crystal & symmetry & system & theory & remark & result \\
\hline
Zn$_2$PdSi (112) surface & No. 131 & - & ML-r2SCAN meta-GGA & - & specific surface energy 0.78 J/m^2 \\
Bi$_3$Sb & No. 223 & - & ML-r2SCAN meta-GGA & - & direction-averaged coefficient of linear thermal expansion (CLTE) at 300 K 14.3 ppm/°C \\
Sr$_9$Al$_9$Zn$_4$Ga$_2$ & No. 1 & - & ML-DFT (PBEsol) & - & shear modulus 25.4 GPa \\
Mg2HfS4 & P4122 & Mg on S's site, in the growth that favours it most & ML-r2SCAN with HSE06 band edges & further charges may be stable & defect formation enthalpy with the Fermi energy at midgap 0.87 eV \\
Zn$_{0.5625}$Cd$_{0.4375}$Se/mercury telluride interface, pseudomorphic on In$_{0.1875}$Al$_{0.8125}$As(110) & - & - & ML-HSE06+SOC & this method failed a lab check & CBM of HgTe relative to Zn$_{0.5625}$Cd$_{0.4375}$Se -0.56 eV \\
LaP$_4$ (010) surface & No. 63 & - & ML-r2SCAN meta-GGA & - & electron work function 4.31 eV \\
CdGa4Sb4S & P63mc & - & ML-r2SCAN meta-GGA & - & K$_0$ 54 GPa \\
amorphous 65.8SiO$_2$·22.8Y$_2$O$_3$·11.4La$_2$O$_3$ & - & - & ML-r2SCAN meta-GGA & a learned potential made the glass & estimated E$_{gap}$ (incl. tail states) 4.57 eV \\
calcium stannate/sodium tantalate interface, pseudomorphic on Ca$_{0.5}$Pb$_{0.5}$Zr$_{0.5}$Ge$_{0.5}$O$_3$(001) & - & - & an ML model of a dielectric-dependent hybrid+SOC & this method failed a lab check & CBM of NaTaO$_3$ relative to CaSnO$_3$ -0.21 eV \\
InTa$_2$Nb$_6$S$_{24}$ & No. 12 & - & ML-r2SCAN+rVV10 & without LO-TO splitting & highest-frequency Γ mode without LO–TO splitting 523 cm⁻¹ \\
Fr$_3$K$_2$Mg$_2$H$_9$ & No. 2 & - & ML-HSE06 hybrid DFT & - & estimated band-gap energy 3.96 eV \\
Sr$_2$Ca$_3$V$_3$O$_{13}$ & No. 174 & - & ML-r2SCAN+rVV10 & - & average electron effective mass 12.4 m0 \\
Be$_2$Fe$_3$GaO$_8$ & No. 166 & - & ML-r2SCAN+U, with HSE06's ε∞ & - & static dielectric constant κ 14.0 \\
K$_4$FeTe$_3$ & No. 9 & - & ML-r2SCAN meta-GGA & - & static dielectric constant κ 8.2 \\
SbIrCl6 & C2 & - & ML-HSE06 hybrid DFT & - & estimated band-gap energy 2.68 eV \\
zirconium (0001) contact to monolayer hafnium disulfide & - & - & ML-r2SCAN+rVV10 with HSE06 band edges & this method failed a lab check & φ$_{Bn}$ 0.45 eV \\